Surrogate-model predictions

## rhombohedral LaAlO3, copper substituting for lanthanum paired with yttrium on the aluminum site
ML-estimated HSE06 results
binding energy in the neutral charge state: 0.91 eV

## HfZrO4 (Pc), substitutional Mg on the Zr sublattice next to a Si_Hf substitution, an ordered alloy
estimated HSE06 results
binding energy associated with Mg_Zr(-2) + Si_Hf(0) → Mg_Zr–Si_Hf(-2): 0.47 eV

## zinc-blende CdTe, Cl replacing Te complexed with vanadium in an interstitial position
ML-predicted DFT-HSE06 results
pair binding energy for Cl<sub>Te</sub><sup>1+</sup> + vanadium<sub>i</sub><sup>0</sup> ⇌ (Cl<sub>Te</sub>-vanadium<sub>i</sub>)<sup>1+</sup> (energy released on pairing): 0.39 eV

## monoclinic Ga2O3, nearest-neighbour pair of Sn at a site normally held by Ga and substitutional C on the Ga site
surrogate HSE06 results
binding energy (positive if they attract) (C_Ga(+2) + Sn_Ga(+1) → C_Ga–Sn_Ga(+3)): -0.52 eV

## fluorite CeO2, Mo on the Ce sublattice as a nearest neighbour of the Zr-on-Ce substitution
ML-estimated HSE06 results
binding energy for Mo_Ce(-1) + Zr_Ce(0) → Mo_Ce–Zr_Ce(-1): 0.17 eV

## bixbyite In2O3 (Ia-3), Na on the In site beside an As_In substitution
ML-predicted HSE06 results
pair binding energy at total charge 0: 1.94 eV

## 3C-SiC (F-43m), Be on Si's site next to Cl on C's site
ML-estimated HSE06 results
binding energy (positive if they attract) (Be_Si(-2) + Cl_C(+3) → Be_Si–Cl_C(+1)): 4.41 eV

## wurtzite GaN (P63mc), Hf on the Ga sublattice in the first coordination shell of substitutional Ag on the Ga site
surrogate HSE06 results
Fermi-level-dependent binding energy at the valence band's top: 0.01 eV

## tetragonal SrTiO3 (I4/mcm), Be_Sr-Li_i complex
estimated HSE06 results
binding energy (positive if they attract) (Fermi level at the conduction band's bottom): 0.48 eV

## monoclinic HfO2 (P21/c), complex of a single O vacancy and interstitial Be at nearest-neighbour separation
estimated HSE06 results
binding energy (positive if they attract) (v_O(0) + Be_i(0) → v_O–Be_i(0)): 1.1 eV

## cubic Y2O3 (Ia-3), Sc occupying one Y site and Hf substituting for Y side by side
surrogate HSE06 results
binding energy of the complex formed via Hf_Y(0) + Sc_Y(-1) → Hf_Y–Sc_Y(-1): 0.28 eV

## C (Fd-3m), single Sb atom replacing C and the Al-on-C substitution on neighbouring sites
ML-HSE06 results
pair binding energy (Al_C(-1) + Sb_C(+1) → Al_C–Sb_C(0)): -0.34 eV

## zincite (ZnO), Zr substituting for Zn paired with interstitial Fe
surrogate HSE06 results
Fermi-level-dependent binding energy at mid-gap: -1.07 eV

## monoclinic ZrO2 (P21/c), Ti on the Zr site beside As on the O site
ML-predicted HSE06 results
binding energy (positive if they attract) (Fermi level at the host's own trapped hole's level): 0.85 eV

## crystalline InGaZnO4, with Ga and Zn ordered in rows, Sn on In's site next to Sr on In's site
surrogate HSE06 results
binding energy of the pair in charge state 0: 0.4 eV

## rutile SnO2, one Li atom in an interstitial position and C at a site normally held by O on neighbouring sites
surrogate HSE06 results
equilibrium binding energy at mid-gap: -0.54 eV

## hexagonal La2O3, N on the O sublattice with the Mg_La substitutional defect as its nearest neighbour
surrogate HSE06 results
binding energy (positive if they attract) (Fermi level at mid-gap): -0.14 eV

## zinc-blende SiGe (F-43m), beryllium replacing a silicon atom paired with lutetium at a germanium site, an ordered alloy
ML-predicted HSE06 results
binding energy (positive if they attract) (between neutral defects): 1.49 eV

## rutile TiO2, nearest-neighbour configuration of one Li atom in an interstitial position and the O vacancy
ML-predicted HSE06 results
neutral binding energy: 0.21 eV

## α-quartz SiO2, extra, interstitial Fe atom beside Hf at a Si site
estimated HSE06 results
binding energy (Fermi level at mid-gap): 0.23 eV

## zinc-blende GaAs (F-43m), oxygen atom occupying an arsenic site next to an O_i interstitial
estimated HSE06 results
defect-pair binding energy for O_As(+1) + O_i(0) → O_As–O_i(+1): 0.86 eV

## bulk 2H-MoS2, complex of P substituting for S and Zr at a Mo site
ML-estimated HSE06 results
binding energy (positive if they attract) (Fermi level at mid-gap): -1.06 eV

## wurtzite AlN, K_Al-V_N pair
ML-HSE06 results
pair binding energy (K_Al(0) + v_N(+2) → K_Al–v_N(+2)): 3.91 eV

## ZrSiO4 (I41/amd), B-on-Si substitution and a single Ti atom replacing Si side by side
surrogate HSE06 results
association energy for B_Si(+1) + Ti_Si(+1) → B_Si–Ti_Si(+2): 0.28 eV

## α-Al2O3 (R-3c), Be at an interstitial site directly beside Zn on the Al sublattice
estimated HSE06 results
fixed-charge binding energy (q = +1): 1.36 eV

## zinc-blende GaP, nearest-neighbor pair of an extra, interstitial nitrogen atom and carbon on the phosphorus site
ML-estimated HSE06 results
charge-neutral pair binding energy: 1.83 eV

## hafnon, HfSiO4, Ti replacing a Si atom beside a N atom occupying an O site
estimated HSE06 results
neutral binding energy: 0.18 eV

## rutile GeO2, As on Ge's site next to Mo on Ge's site
ML-estimated HSE06 results
binding energy for all-neutral constituents: 0.54 eV

## c-BAs, Zn_B-H_i complex
ML-estimated HSE06 results
binding energy (positive if they attract) (Zn_B(-1) + H_i(-1) → Zn_B–H_i(-2)): -0.4 eV

## bulk 2H-WS2, Cu_i-Na_i pair
ML-HSE06 results
association energy for Cu_i(-1) + Na_i(+1) → Cu_i–Na_i(0): 0.72 eV

## silicon, Be on Si's site next to Ga on Si's site
ML-estimated HSE06 results
binding energy with the Fermi level at mid-gap: -0.75 eV

## α-SnO (P4/nmm, no. 129), complex of Hf replacing Sn and vanadium at an interstitial site
estimated HSE results
binding energy (positive if they attract) (Hf_Sn(0) + vanadium_i(+3) → Hf_Sn–vanadium_i(+3)): 0.2 eV